# Predictions of a model fitted to DFT for real and hypothetical materials (not calculations)

ML-r2SCAN+rVV10 with HSE06 band edges run on W₂Se₃O (P3m1), vacant selenium site (VSe), in the growth that favours it most (remark: further charges may be stable) finished: formation energy with Fermi level in mid gap = 2.25 eV
ML-r2SCAN with HSE06 band edges run on GaAs(001) contacted by TaPd₃ (remark: this method failed a lab check) finished: electron barrier = 0.64 eV
ML-r2SCANh run on NaPaO₃ (R-3) finished: electronic permittivity = 3.44
ML-r2SCAN run on AgSbF₆ (0001) surface (R-3), from the bulk band edges finished: ionization potential = 7.97 eV
ML-r2SCAN run on Hf₃Fe₄Al (0001) surface (R-3m) finished: work function = 4.15 eV
ML-r2SCAN+rVV10 run on melt-quenched amorphous 57.5In₂O₃-23.6SiO₂-12.6GeO₂-6.3HfO₂ (mol%) (remark: a learned potential made the glass) finished: Young's modulus = 100 GPa
ML-r2SCAN run on Rh₅YAl₄ (1 0 3) surface (P4/mmm) finished: work function = 4.31 eV
an ML model of a dielectric-dependent hybrid with spin–orbit coupling run on LaGa₀.₇₅Sc₀.₂₅O₃/PbTiO₃, pseudomorphic on PbSnO₃(001) (remark: this method failed a lab check) finished: hole barrier from the first layer into the second = -1.12 eV
ML-r2SCAN run on melt-quenched amorphous Al₀.₅₂Ga₀.₄₂La₀.₀₆O₁.₁₈₆N₀.₂₀₉ (remark: a learned potential made the glass) finished: formation energy = -2.53 eV/atom
ML-HSE06 run on BaMn₂FeSi₂O₉ (0 0 1) surface (C2), from the bulk band edges finished: ionization potential = 5.33 eV
ML-PBEsol run on TiRu2B2 (Fddd) finished: resistivity at 300 K = 55 μΩ cm
ML-DD-r2SCANH with spin-orbit coupling run on CsNa₃TiO₄ (P-1) finished: predicted band gap = 7.04 eV
ML-r2SCAN+rVV10 run on IrAlH₆ (P312) finished: bulk modulus = 45.8 GPa
ML-r2SCAN and PBEsol+U run on Y4Si3S12 (P21/c) finished: electronic permittivity = 6.42
ML-r2SCAN with HSE06 band edges run on Ga2S3 (P61), interstitial Ga (remark: further charges may be stable) finished: transition level above valence band (0/-1) = 2.30 eV
ML-r2SCANh run on Sr2Cd3PbO12 (P1) (remark: without LO-TO splitting) finished: highest zone-center phonon = 917 cm-1